LiYMgMoO6 in R-3m was studied in ML-r2SCANh, where its static dielectric constant κ equals 27.
Within ML-r²SCAN, Ba3TiRu3O21 in P2_12_12_1 is found to have an average linear thermal expansivity at room temperature of 17 ppm/°C.
amorphous Al21.3Y7.9La7.5Ti2.8O60.6 was studied in ML-r2SCAN+rVV10 (remark: a learned potential made the glass), where its E equals 111 GPa.
The (112) surface of PtZn2Al4 in Cmcm was studied in ML-r²SCAN, where its work function φ equals 4.3 eV.
K2LiGaP2 in Ibam was studied in ML-r2SCAN+rVV10, where its hole effective mass equals 1.1 m_e.
Within ML-r2SCAN with HSE06 band edges, Co_Ag in Na3Ag3P2 in R-3m (remark: further charges may be stable) is found to have an acceptor ionization energy (0/-) of 1.1 eV.
Within ML-r²SCAN, the (101) surface of Cd2BeTe3 in Cc is found to have an ionisation energy of 5.6 eV.
Bi2TeS2 in P321 was studied in ML-r2SCAN+rVV10, where its average linear thermal expansivity at room temperature equals 14 ppm/°C.